Estimates for ideal, clean interfaces

orthorhombic Ir₃Si₄(100) deposited on tetragonal CaGeN₂(110) by surrogate r2SCAN+rVV10 (remark: this method failed a lab check: work of separation) -> work of separation 2.64 J/m²
cubic TmAu(100) deposited on tetragonal Ba₄As₂O(001) by surrogate r2SCAN+rVV10 (remark: this method failed a lab check: work of separation) -> work of separation 1.27 J/m²
Im-3m Fe(100) on Fm-3m MgO(100) by surrogate r2SCAN+rVV10 (remark: this method failed a lab check: work of separation) -> work of separation 2.32 J/m²
monoclinic CuAl(101̄) deposited on rhombohedral diyttrium carbide (101̄4) by surrogate r2SCAN+rVV10 -> work of separation 2.5 J/m²
Pm-3m RuAl(110) on F-43m GaAs(110) by surrogate r2SCAN+rVV10 (remark: this method failed a lab check: work of separation) -> work of separation 2.22 J/m²
cubic Co₂FeAl(111) deposited on hexagonal CaIn₂P₂(0001) by surrogate r2SCAN+rVV10 (remark: this method failed a lab check: work of separation) -> work of separation 3.45 J/m²
rhombohedral sodium yttrium sulfide (0001) deposited on cubic potassium hexachloropalladate(IV) (111) by surrogate r2SCAN+rVV10 -> work of separation 0.54 J/m²
Pm-3m TiRu(110) on P3121 Te(10-10) by surrogate r2SCAN+rVV10 (remark: this method failed a lab check: work of separation) -> work of separation 2.64 J/m²
orthorhombic BaAg₂(011) deposited on orthorhombic platinum digermanide (010) by surrogate r2SCAN+rVV10 -> work of separation 1.51 J/m²
cubic titanium nitride (100) deposited on monoclinic bismuth diselenide (100) by surrogate r2SCAN+rVV10 (remark: this method failed a lab check: work of separation) -> work of separation 1 J/m²
tetragonal tantalum dioxide (100) deposited on orthorhombic beryllium aluminate (101) by surrogate r2SCAN+rVV10 (remark: this method failed a lab check: work of separation) -> work of separation 2.32 J/m²
orthorhombic vanadium monoboride (111) deposited on tetragonal dimolybdenum nitride (001) by surrogate r2SCAN+rVV10 -> work of separation 4.28 J/m²
P6422 TaSi2(10-11) on Pbcn V2C(010) by surrogate r2SCAN+rVV10 -> work of separation 4.2 J/m²
orthorhombic nickel diantimonide (010) deposited on tetragonal ditantalum silicide (101) by surrogate r2SCAN+rVV10 -> work of separation 2.22 J/m²
P213 RuSi(110) on P4/nmm LaCuOS(102) by surrogate r2SCAN+rVV10 -> work of separation 1.41 J/m²
bismuth(0001) in contact with diniobium carbide (0001) by surrogate r2SCAN+rVV10 (remark: this method has passed no lab check, and failed one on pairs that react) -> work of separation 2.14 J/m²
cubic Co₂MnGe(111) deposited on orthorhombic copper zinc silicon sulfide (010) by surrogate r2SCAN+rVV10 (remark: this method failed a lab check: work of separation) -> work of separation 1.65 J/m²
tetragonal MnPd(001) deposited on hexagonal technetium(101̄0) by surrogate r2SCAN+rVV10 -> work of separation 4.48 J/m²
P63/mcm Zr5Ge3(10-10) on Fd-3m LaPt2(100) by surrogate r2SCAN+rVV10 -> work of separation 3.18 J/m²
P6/mmm LaZn5(11-21) on F-43m BeS(110) by surrogate r2SCAN+rVV10 (remark: this method failed a lab check: work of separation) -> work of separation 0.71 J/m²
Pm-3m KTaO3(110) on P63/m Si3N4(10-10) by surrogate r2SCAN+rVV10 -> work of separation 1.73 J/m²
cubic trimolybdenum silicide (100) deposited on rhombohedral AgScO₂(011̄2) by surrogate r2SCAN+rVV10 (remark: this method failed a lab check: work of separation) -> work of separation 1.84 J/m²
Fd-3m YNi2(111) on Fm-3m Cu(100) by surrogate r2SCAN+rVV10 -> work of separation 3.09 J/m²
I4/mcm Ni2B(110) on Pm-3n W(111) by surrogate r2SCAN+rVV10 -> work of separation 6.15 J/m²
tetragonal niobium arsenide (101) deposited on 4H silicon carbide (101̄0) by surrogate r2SCAN+rVV10 (remark: this method failed a lab check: work of separation) -> work of separation 2.74 J/m²
tetragonal dimolybdenum nitride (001) deposited on orthorhombic copper diselenide (101) by surrogate r2SCAN+rVV10 -> work of separation 2.54 J/m²
tetragonal tungsten disilicide (110) deposited on orthorhombic Na₂PtO₂(001) by surrogate r2SCAN+rVV10 (remark: this method failed a lab check: work of separation) -> work of separation 0.87 J/m²
cubic SiC₂N₄(110) deposited on tetragonal zinc germanium phosphide (110) by surrogate r2SCAN+rVV10 -> work of separation 0.41 J/m²
cubic potassium zinc fluoride (110) deposited on tetragonal AlInAs₂(100) [zincblende (110)] by surrogate r2SCAN+rVV10 -> work of separation 1.47 J/m²
hexagonal YCuO₂(112̄0) deposited on cubic magnesium oxide (100) by surrogate r2SCAN+rVV10 -> work of separation 1.07 J/m²
tetragonal hafnium oxide (100) deposited on orthorhombic dicalcium aluminate (010) by surrogate r2SCAN+rVV10 -> work of separation 2.01 J/m²
tetragonal CuMnAs(001) deposited on cubic boron nitride (110) by surrogate r2SCAN+rVV10 (remark: this method failed a lab check: work of separation) -> work of separation 1.51 J/m²